# Surrogate-model predictions for possibly hypothetical materials (not simulated directly)

Ba2GdTaO6 (C2/m, monoclinic) by ML-HSE06 => predicted E_gap 5.03 eV